Estimates for ideal, clean interfaces

With estimated r²SCAN+rVV10, we obtain for orthorhombic ZrSi2(010) on top of cubic LaZn(110) a separation work of 2.66 J/m².
Calculations on Pnma SrCO3(101) on Ama2 Sr2GeSe4(100) with estimated r²SCAN+rVV10 yield a separation work of 0.53 J/m².
Calculations on rhombohedral Bi4Se3(0001) on top of hexagonal CdSe(11-20) with estimated r²SCAN+rVV10 (remark: this method failed a lab check: work of separation) yield a separation work of 0.28 J/m².
Calculations on hexagonal Tc(10-10) on top of hexagonal Cr2AlC(10-10) with estimated r²SCAN+rVV10 yield a separation work of 3.6 J/m².